{"formula": "Th7ZrN8H8", "sg": "F-43m", "xc": "ML-r2SCAN meta-GGA", "optical dielectric constant calculated with r2SCAN": 7.2}
{"formula": "tetragonal Ga2Te5(121) on a cubic CaO(100) substrate", "xc": "ML-r2SCAN+rVV10 with HSE06 band edges", "valence band offset (film relative to the substrate) [eV]": 1.3}
{"formula": "VH4Cr(HPO3)2", "sg": "No. 186", "xc": "ML-HSE06 hybrid DFT", "estimated E_gap [eV]": 3.5}
{"formula": "Sn(100) on zinc blende-type BAs(110)", "xc": "ML-r2SCAN+rVV10 with HSE06 band edges", "electron Schottky barrier [eV]": 1.5}
{"formula": "InW2Se4", "sg": "No. 185", "xc": "ML-r2SCAN+U", "estimated E_gap [eV]": 0.8}
{"formula": "Pt dissolved in Al at 900 K", "xc": "ML-r2SCAN meta-GGA", "free energy change per solute atom on segregation from the bulk to grain boundaries [eV]": -0.6}
{"formula": "Cu2InAlTe4", "sg": "No. 121", "case": "silicon at the aluminum position (Si(Al))", "xc": "ML-r2SCAN+rVV10 with HSE06 band edges", "remark": "further charges may be stable", "acceptor level (0/−1) above Ev [eV]": 1.1}
{"formula": "cesium magnesium hexacyanoferrate(II) (Cs2MgFe(CN)6)", "sg": "No. 225", "case": "(331) face", "xc": "ML-r2SCAN meta-GGA", "ionisation energy [eV]": 6.0}
{"formula": "Co3SiCN3", "sg": "Pmn21", "xc": "ML-r2SCAN meta-GGA", "B0 [GPa]": 208}
{"formula": "amorphous Bi88O12 at 1.651 g/cm³", "xc": "ML-r2SCAN meta-GGA", "remark": "a learned potential made the glass", "static dielectric constant": 29}
{"formula": "(112)-oriented Ti2BePd surface", "sg": "No. 123", "xc": "ML-RPBE", "OH adsorption energy using the revised PBE functional of Hammer, Hansen and Nørskov [eV]": -2.0}
{"formula": "amorphous Ge24Te62S14", "xc": "ML-r2SCAN+rVV10", "remark": "a learned potential made the glass", "mass density ρm [g/cm3]": 5.0}
{"formula": "NiAl deposited on InGaAs2(001)", "xc": "ML-r2SCAN with HSE06 band edges", "remark": "this method failed a lab check", "electron Schottky barrier [eV]": -0.1}
{"formula": "CoRh4Al5", "sg": "No. 123", "xc": "ML-r2SCAN meta-GGA", "enthalpy of formation [eV/atom]": -1.0}
{"formula": "amorphous Zr72Fe16Sc12 oxide", "xc": "ML-r2SCAN with HSE06's shift", "remark": "a learned potential made the glass; this method failed a lab check", "estimated Tauc gap [eV]": 4.5}
{"formula": "P63/mmc K3Bi(10-10) on I4/mmm Ca4As2O(001)", "xc": "ML-r2SCAN+rVV10 with HSE06 band edges", "valence band offset (film relative to the substrate) [eV]": 0.7}
{"formula": "Rh(111) on X1 oxyorthosilicate-type La2SiO5(−101)", "xc": "ML-r2SCAN+rVV10 with HSE06 band edges", "electron Schottky barrier [eV]": 3.2}
{"formula": "amorphous Ga38As18S31Te13", "xc": "ML-r2SCAN+D3", "remark": "a learned potential made the glass", "estimated band gap excluding tail states [eV]": 1.8}
{"formula": "La4Rh3 on GaAs(001)", "xc": "ML-r2SCAN with HSE06 band edges", "remark": "this method failed a lab check", "electron Schottky barrier [eV]": 0.3}
{"formula": "largely disordered Tl/a-HfO2 interface", "xc": "ML-r2SCAN meta-GGA", "remark": "a learned potential made the glass; this method failed a lab check", "gate electrode EWF [eV]": 3.9}
{"formula": "Li3TmLu2S6", "sg": "No. 147", "xc": "ML-r2SCAN meta-GGA", "mh* [mₑ]": 0.9}
{"formula": "glassy Si0.32Al0.29Sr0.23Zr0.16O0.75N0.59", "xc": "ML-r2SCAN+rVV10", "remark": "a learned potential made the glass", "mass density ρm [g/cm3]": 3.8}
{"formula": "a-SiO2/(Pb,Pm)Ox/a-HfO2 (Pb:Pm = 75:25 in the interlayer)", "xc": "ML-r2SCAN meta-GGA", "remark": "a learned potential made the glass; this method failed a lab check; the HfO2 is largely crystalline", "ΔVth [V]": -0.83}
{"formula": "CrVO3", "sg": "No. 148", "xc": "ML-r2SCAN+U and HSE06", "electronic part of the relative permittivity (εel)": 5.5}